Estimated by a model fitted to DFT

Calculations on hexagonal WS2 (0001) deposited on tetragonal BiOI (001) with ML-estimated r2SCAN+rVV10 yield a separation work of 0.26 J/m2.
Calculations on trigonal Co2AlSi2 (0001) deposited on orthorhombic Al4CO4 (110) with ML-estimated r2SCAN+rVV10 (remark: this method failed a lab check: work of separation) yield a separation work of 1.01 J/m2.
With ML-estimated r2SCAN+rVV10, we obtain for cubic YPt2 (111) deposited on monoclinic Pt3Si (110) a separation work of 4.19 J/m2.
Calculations on tetragonal Mo2N (001) deposited on cubic MgCu2 (100) with ML-estimated r2SCAN+rVV10 yield a separation work of 2.82 J/m2.
With ML-estimated r2SCAN+rVV10, we obtain for cubic NbIr3 (100) deposited on cubic CsBr (110) (remark: this method failed a lab check: work of separation) a separation work of 0.71 J/m2.
With ML-estimated r2SCAN+rVV10, we obtain for F-43m YPtSb(110) on Fm-3m BaO(100) a separation work of 1 J/m2.
With ML-estimated r2SCAN+rVV10, we obtain for cubic VH2 (110) deposited on rhombohedral Sb2Te2Se (0001) (remark: this method failed a lab check: work of separation) a separation work of 0.72 J/m2.
Calculations on cubic BaNbO3 (100) deposited on cubic Ta (110) with ML-estimated r2SCAN+rVV10 yield a separation work of 3.04 J/m2.
Calculations on I4/mmm In(101) on I4/mmm MoSi2(101) with ML-estimated r2SCAN+rVV10 yield a separation work of 1.61 J/m2.
With ML-estimated r2SCAN+rVV10, we obtain for hexagonal C (0001) deposited on rhombohedral Sb (0001) a separation work of 0.28 J/m2.
With ML-estimated r2SCAN+rVV10, we obtain for a film of CuZn (110) on ilmenite-structured ZnTiO3 (0001) (remark: this method failed a lab check: a work of adhesion's change between two substrates) an ideal work of separation (W_sep) of 1.02 J/m2.
With ML-estimated r2SCAN+rVV10, we obtain for P4/mmm TiAl(101) on I41/amd MoB(001) a separation work of 4.34 J/m2.
With ML-estimated r2SCAN+rVV10, we obtain for cubic AuZn (110) deposited on tetragonal SnO2 (110) (remark: this method failed a lab check: work of separation) a separation work of 1.5 J/m2.
With ML-estimated r2SCAN+rVV10, we obtain for tetragonal TiAl (001) deposited on orthorhombic SrHfO3 (101) (remark: this method failed a lab check: work of separation) a separation work of 2.7 J/m2.
With ML-estimated r2SCAN+rVV10, we obtain for orthorhombic Cu3Ge (100) deposited on orthorhombic Nb2C (100) a separation work of 3.39 J/m2.
Calculations on trigonal Ta2C (01-11) deposited on cubic C (110) with ML-estimated r2SCAN+rVV10 (remark: this method failed a lab check: work of separation) yield a separation work of 4.18 J/m2.